Machine-learning estimates.

| formula | symmetry | case | method | remark | result |
|---|---|---|---|---|---|
| Ba4GaFe2H7O12 | C2/c | neutral H vacancy, H-rich | ML-r2SCAN meta-GGA | - | energy of formation 2.0 eV |
| Au2SnSe3 | Cmc21 | - | ML-r2SCAN+rVV10 | - | ΔEf -0.1 eV atom⁻¹ |
| Al4CuSe4S4 | Pm | - | ML-r2SCAN meta-GGA | - | plasma energy 1.5 eV |
| ZrGe on InP(001) | - | - | ML-r2SCAN with HSE06 band edges | this method failed a lab check | Schottky barrier height for electrons 0.3 eV |
| YSbO3 | Pnma | at 300 K | ML-r2SCAN meta-GGA | - | κL (isotopically pure) 4 W/mK |
| melt-quenched amorphous boron silicon zirconium oxynitride (Si/(B+Si+Zr) = 0.36, Zr/(B+Si+Zr) = 0.15, N/(N+O) = 0.47) | - | - | ML-r2SCAN+rVV10 | a learned potential made the glass | ΔE_form -1.9 eV atom⁻¹ |
| ThTi6N2 | C2/m | neutral N vacancy defect, at the N-rich extreme | ML-r2SCAN meta-GGA | - | energy of formation 4.5 eV |
| Ca3EuYWI2N5 | P2_1 | - | ML-HSE06 hybrid DFT | - | estimated band gap Eg 1.8 eV |